compound; symmetry; method; ε2^inter(0.5 eV)
Zr8Ni; I4/mmm; ML-r²SCAN; 121